Estimates for ideal, clean interfaces

{"compound": "α-W (111) on top of Tm (10-10)", "method": "surrogate r²SCAN+rVV10", "interfacial work of separation [J/m2]": 3.79}
{"compound": "Fm-3m VN(100) on Pm-3m AuZn(100)", "method": "surrogate r²SCAN+rVV10", "interfacial work of separation [J/m2]": 1.49}
{"compound": "SrO (100) on top of MgSc2S4 (100)", "method": "surrogate r²SCAN+rVV10", "interfacial work of separation [J/m2]": 0.81}
{"compound": "FePt (101) on top of CaSb2O6 (10-11)", "method": "surrogate r²SCAN+rVV10", "remark": "this method failed a lab check: work of separation", "interfacial work of separation [J/m2]": 1.36}
{"compound": "P63/mcm Zr5Al3C(10-10) on Im-3m W(110)", "method": "surrogate r²SCAN+rVV10", "interfacial work of separation [J/m2]": 4.28}
{"compound": "Ho (0001) on top of Ti2O3 (11-20)", "method": "surrogate r²SCAN+rVV10", "interfacial work of separation [J/m2]": 2.74}
{"compound": "Ti2GaN (0001) on top of Ag2BaS2 (0001)", "method": "surrogate r²SCAN+rVV10", "remark": "this method failed a lab check: work of separation", "interfacial work of separation [J/m2]": 2.29}
{"compound": "AlTi4N3 (0001) on top of cubic BN (111)B", "method": "surrogate r²SCAN+rVV10", "remark": "this method failed a lab check: work of separation", "interfacial work of separation [J/m2]": 3.82}
{"compound": "Pd (110) on top of KN3 (100)", "method": "surrogate r²SCAN+rVV10", "remark": "this method failed a lab check: work of separation", "interfacial work of separation [J/m2]": 0.82}
{"compound": "interface between Ga (010) and Si-terminated CoSi (111) (FeSi structure)", "method": "surrogate r²SCAN+rVV10", "remark": "this method has passed no lab check, and failed one on pairs that react", "interfacial work of separation [J/m2]": 2.93}
{"compound": "Y2BiO2 (001) on top of ZnGa2O4 (100)", "method": "surrogate r²SCAN+rVV10", "remark": "this method failed a lab check: work of separation", "interfacial work of separation [J/m2]": 3.43}
{"compound": "TaSb2 (10-1) on top of Ni2Si (001)", "method": "surrogate r²SCAN+rVV10", "interfacial work of separation [J/m2]": 2.47}
{"compound": "SnO2 (110) on top of SiO2 (100) (P41212)", "method": "surrogate r²SCAN+rVV10", "interfacial work of separation [J/m2]": 2.82}
{"compound": "Ti2O3 (0001) on top of HoHg (111)", "method": "surrogate r²SCAN+rVV10", "interfacial work of separation [J/m2]": 2.99}
{"compound": "TbMg (110) on top of NaInS2 (10-14)", "method": "surrogate r²SCAN+rVV10", "remark": "this method failed a lab check: work of separation", "interfacial work of separation [J/m2]": 1.63}
{"compound": "InGaP2 (100) [zincblende (110)] on top of PbF2 (110)", "method": "surrogate r²SCAN+rVV10", "interfacial work of separation [J/m2]": 0.95}
{"compound": "MoB (001) on top of DyH2 (111)", "method": "surrogate r²SCAN+rVV10", "interfacial work of separation [J/m2]": 2.65}
{"compound": "R-3m Bi(01-12) on Pm-3m YMg(111)", "method": "surrogate r²SCAN+rVV10", "interfacial work of separation [J/m2]": 2.2}
{"compound": "CoSn2 (101) on top of NiS (11-20)", "method": "surrogate r²SCAN+rVV10", "interfacial work of separation [J/m2]": 1.28}
{"compound": "LaMg (111) on top of cubic SrZrO3 (100)", "method": "surrogate r²SCAN+rVV10", "remark": "this method failed a lab check: work of separation", "interfacial work of separation [J/m2]": 1.54}
{"compound": "interface between Sr (001) and HfO2 (001) (baddeleyite structure)", "method": "surrogate r²SCAN+rVV10", "remark": "this method failed a lab check: a work of adhesion's change between two substrates", "interfacial work of separation [J/m2]": 1.44}
{"compound": "I4/mmm Y2BiO2(001) on R-3m Sb2Te3(0001)", "method": "surrogate r²SCAN+rVV10", "remark": "this method failed a lab check: work of separation", "interfacial work of separation [J/m2]": 2.09}
{"compound": "TbAs (100) on top of Ba2CaWO6 (110)", "method": "surrogate r²SCAN+rVV10", "remark": "this method failed a lab check: work of separation", "interfacial work of separation [J/m2]": 1.46}
{"compound": "TbZn (110) on top of SrCN2 (01-12)", "method": "surrogate r²SCAN+rVV10", "remark": "this method failed a lab check: work of separation", "interfacial work of separation [J/m2]": 0.93}
{"compound": "HoRh (110) on top of TiCoSb (110)", "method": "surrogate r²SCAN+rVV10", "remark": "this method failed a lab check: work of separation", "interfacial work of separation [J/m2]": 2.89}
{"compound": "TaB (111) on top of Gd2BiO2 (001)", "method": "surrogate r²SCAN+rVV10", "interfacial work of separation [J/m2]": 2.69}
{"compound": "YB12 (110) on top of YIr2 (110)", "method": "surrogate r²SCAN+rVV10", "interfacial work of separation [J/m2]": 4.68}
{"compound": "TbZn (100) on top of Ba2MgWO6 (100)", "method": "surrogate r²SCAN+rVV10", "remark": "this method failed a lab check: work of separation", "interfacial work of separation [J/m2]": 2.63}
{"compound": "interface between Bi (0001) and MoO2 (100) (tugarinovite structure)", "method": "surrogate r²SCAN+rVV10", "remark": "this method has passed no lab check, and failed one on pairs that react", "interfacial work of separation [J/m2]": 0.57}
{"compound": "interface between Os (0001) and NiSi (210) (MnP structure)", "method": "surrogate r²SCAN+rVV10", "remark": "this method has passed no lab check, and failed one on pairs that react", "interfacial work of separation [J/m2]": 4.11}
{"compound": "hexagonal Co (10-10) on top of MgTe (10-10)", "method": "surrogate r²SCAN+rVV10", "remark": "this method failed a lab check: work of separation", "interfacial work of separation [J/m2]": 1.28}
{"compound": "Ir2P (111) on top of Pd3P2S8 (0001)", "method": "surrogate r²SCAN+rVV10", "remark": "this method failed a lab check: work of separation", "interfacial work of separation [J/m2]": 0.88}